ML estimates for real and hypothetical materials (not calculations).

Within ML-HSE06 + spin-orbit coupling, the junction between Cd0.75Zn0.25S and GaAs, strained to Zn0.25Cd0.75S (001) (remark: this method failed a lab check) is found to have an Ev(first layer) - Ev(second layer) of -1.46 eV.